Formula	Space group	Method	Debye characteristic temperature from the first moment of the phonon spectrum [K]
GeHf	#62	ML-r2SCAN	304
Ag$_{3}$LaMg$_{2}$S$_{14}$Sc$_{6}$	#11	ML-r2SCAN	387
FeO$_{6}$SrTe	#5	ML-r2SCAN+U	706
HoMg$_{2}$Pb$_{2}$	#164	ML-r2SCAN+rVV10	236
N$_{2}$O$_{3}$Zr$_{3}$	#63	ML-r2SCAN	715
Pb2HoAl3O8	Pn-3m	ML-r2SCAN	722
CaF$_{7}$Nb	#11	ML-r2SCAN	576
AuF$_{7}$Hf	#11	ML-r2SCAN	536
As$_{2}$Co$_{2}$MnZr	#122	ML-r2SCAN	370
AsO$_{4}$Ru	#14	ML-r2SCAN	797
YSb5O12	R-3m	ML-r2SCAN	705
CoSe$_{2}$	#2	ML-r2SCAN+rVV10	332
PtZr4(PO4)6	R-3	ML-r2SCAN+U	939
Cs2Mg12Cd3Te16	Ibam	ML-r2SCAN+rVV10	259
arsenolamprite (As)	-	ML-r2SCAN+rVV10	311
MgO$_{6}$PbSr$_{2}$	#14	ML-r2SCAN	544
BCa$_{2}$Cl$_{2}$KO$_{3}$	#155	ML-r2SCAN	665
NiSSeSr	#186	ML-r2SCAN	314
BiNbO$_{6}$Sn	#1	ML-r2SCAN	649
CaO$_{3}$Sc	#62	ML-r2SCAN+U	586
AsPtSr	#194	ML-r2SCAN+rVV10	223
Bi$_{2}$H$_{6}$C$_{9}$I$_{6}$O$_{22}$	#148	ML-r2SCAN+rVV10	1269
AuInS2	P42/m	ML-r2SCAN+rVV10	341
In$_{4}$MgSe$_{7}$	#55	ML-r2SCAN+rVV10	263
ordered Ba$_{0.5}$Sr$_{0.5}$CoF$_{4}$	#2	ML-r2SCAN+U	436
Cs$_{2}$F$_{6}$GaNa	#139	ML-r2SCAN+U	416
Mg2Al4Si5O18	Cccm	ML-r2SCAN	996
As$_{2}$GeO$_{7}$	#5	ML-r2SCAN+rVV10	848
In4Al4SbAs7	I-4	ML-r2SCAN+rVV10	360
Na3SnAlCo2O8	P21212	ML-r2SCAN	721
Co$_{4}$Cr$_{3}$Ir$_{4}$RhS$_{16}$	#11	ML-r2SCAN+rVV10	493
F$_{6}$LiPt	#142	ML-r2SCAN	579